We used a machine-learned model to estimate what the named method would give for every value below; these are not calculations or measurements. Some random noise has been added.

For a single Ge atom replacing Te as a nearest neighbour of S occupying one Mo site in monolayer MoTe2, the estimated HSE06 neutral-pair binding energy (positive when the pair is more stable than its separate neutral parts) is 1.4 eV.
We report the estimated HSE06 defect-pair binding energy for substitutional Fe on the Zr site and the Ta_Zr substitutional defect side by side in ZrO2 (remark: all defects neutral) as 4.2 eV.
The estimated HSE06 result for the pair binding strength (energy by which the neutral pair lies below its separate neutral constituents) of a defect pair in rutile GeO2 with one As atom in place of a host Ge atom next to a single Cu interstitial is 0.1 eV.
Within estimated HSE06, the defect-pair binding energy for a defect pair in zinc-blende ZnS with the Bi-on-Zn substitution next to the H-on-S substitution (remark: all defects neutral) comes to 3.05 eV.
As for a defect pair in TiO2 (P42/mnm) with a single As atom replacing O next to Mo at a site normally held by Ti, the pair binding energy (energy of the isolated neutral defects minus that of the neutral pair) with estimated HSE06 comes out at -0.1 eV.
Using estimated HSE06, we find that the pair dissociation energy (energy needed to split the neutral pair into isolated neutral defects) for SnO (P4/nmm) with Cl on the O sublattice sitting right next to the Zn-on-Sn substitution is 1.8 eV.
Applied to a complex of a vacancy on the Y sublattice and C substituting for O at nearest-neighbour separation in bixbyite Y2O3, estimated HSE06 gives the neutral binding energy (referenced to the two isolated neutral defects, positive if pairing is favoured) as about 5.1 eV.
Estimated HSE06 puts the association energy (energy released on pairing, with all species neutral) for Y2O3 in which an empty Y lattice site has captured a single Ni interstitial at about 7.52 eV.
The predicted neutral-state binding energy for the nearest-neighbour pair of Sb occupying one O site and the Re-on-Al substitution in Al2O3 (C2/m), using estimated HSE06, is 0.19 eV.
If estimated HSE06 is used for an interstitial Ru atom in the first coordination shell of Bi on the As sublattice in zinc-blende GaAs, the resulting association energy (energy released on pairing, with all species neutral) is 0.2 eV.
As for Zr on the N sublattice as a nearest neighbour of a vacant O site in orthorhombic Si2N2O, the defect-pair binding energy (all species neutral, positive for attraction) with estimated HSE06 comes out at 3.00 eV.
Note that the estimated HSE06 association energy (energy released on pairing, with all species neutral) for the nearest-neighbour pair of the B_Ga substitutional defect and a single Ti interstitial in zinc-blende GaSb is 0.8 eV.
The estimated HSE06 data give the defect-pair binding energy (all species neutral, positive for attraction) for an extra Hf atom between lattice sites immediately neighbouring the Li-on-Zn substitution in ZnTe as 2.41 eV.
